Crystal	Space group	Functional	Result
tetragonal YbSr₄F₁₀	No. 139	ML-r2SCAN	ρλ product along the best axis 192 ×10⁻¹⁶ Ω m²
NiMnCu6	P4/mmm	ML-r2SCAN	energy width ΔE of the hyperbolic window 0.000 eV